A fitted model's guesses for materials that may not exist (not simulated directly).

Crystal & Space group & Case & Theory & VBM depth below vacuum [eV] \\
\hline
Nb3VSe6S2F4 (010) & Cc & - & ML-DFT (r2SCAN) & 5.83 \\
Na4WO5 & P-1 & (001) surface & ML-DFT (r2SCAN) & 4.01 \\
Ca5AlTi3NbSi5O25 (111) & P-1 & - & ML-DFT (r2SCAN) & 6.64 \\
AgBiHfTiO6 (001) & P-1 & - & ML-DFT (r2SCAN) & 5.34 \\